crystal & space group & system & functional & γ_surf [J/m²] \\
\hline
Ca5Sr4Sb4 & I4/m & (102) surface & ML-r²SCAN & 0.5 \\
ZnV2O6(20-1) & P2 & - & ML-r²SCAN & 0.6 \\
In2IrO5 & P2/m & (001) surface & ML-r²SCAN & 1.0 \\
SeSn2As3(11-1) & Cc & - & ML-RPBE & 0.1 \\
AgRh2SnIn(101) & P4/nmm & - & ML-r²SCAN & 1.2 \\
B2O3(102) & Fddd & - & ML-r²SCAN & 0.2 \\
Lu2ZnIn2S7(111) & Fd-3m & - & ML-r²SCAN+rVV10 & 0.7 \\
HfNb5N4 & C2/m & (11-1) surface & ML-r²SCAN & 2.5 \\
ZrCoSb(30-32) & P-62m & - & ML-r²SCAN & 1.3 \\
Mg4TeSeS2(110) & I-42m & - & ML-r²SCAN+rVV10 & 0.6 \\
ScZrTi2Bi2 & I4mm & (101) surface & ML-r²SCAN+rVV10 & 1.4 \\
Dy3CuNi5B8N6(110) & P4/mbm & - & ML-PBEsol & 1.8 \\